ML-r2SCAN predicts that a-Al2O3 with a crystalline TaVN2 overlayer (remark: a learned potential made the glass) has a work of separation W_sep without relaxation of 1.73 J m⁻².

ML-r2SCAN gives a-ZrO2 with a crystalline NiW overlayer (remark: a learned potential made the glass) a work of separation W_sep without relaxation of 3.09 J m⁻².

ML-r2SCAN gives a-HfO2 with a crystalline MoNb overlayer (remark: a learned potential made the glass) a work of separation W_sep without relaxation of 2.57 J m⁻².

ML-r2SCAN predicts that a-ZrO2 with a TiW overlayer (remark: a learned potential made the glass) has a work of separation W_sep without relaxation of 4.09 J m⁻².

ML-r2SCAN predicts that a-Al2O3 with a crystalline Ir3MoC4 overlayer (remark: a learned potential made the glass) has a work of separation W_sep without relaxation of 1.30 J m⁻².

ML-r2SCAN gives a-HfSiO4 with a largely disordered Ca3Mo overlayer, with 7 interfacial O atoms per nm² (remark: a learned potential made the glass) a work of separation W_sep without relaxation of 2.50 J m⁻².

ML-r2SCAN predicts that a-Al2O3 with a crystalline Pt3Mo overlayer (remark: a learned potential made the glass) has a work of separation W_sep without relaxation of 1.89 J m⁻².

ML-r2SCAN gives a-Al2O3 with a crystalline Mo3YN4 overlayer, with 2 interfacial O atoms per nm² (remark: a learned potential made the glass) a work of separation W_sep without relaxation of 2.85 J m⁻².

ML-r2SCAN predicts that a-HfO2 with a BiMo overlayer, with 7 interfacial O atoms per nm² (remark: a learned potential made the glass) has a work of separation W_sep without relaxation of 2.07 J m⁻².

ML-r2SCAN gives a-HfSiO4 with a crystalline Ta3V overlayer (remark: a learned potential made the glass) a work of separation W_sep without relaxation of 2.59 J m⁻².

ML-r2SCAN gives TiCu on amorphous HfO2 (remark: a learned potential made the glass) a work of separation W_sep without relaxation of 3.31 J m⁻².

ML-r2SCAN predicts that AuBa on amorphous SiO2 (remark: a learned potential made the glass) has a work of separation W_sep without relaxation of 1.86 J m⁻².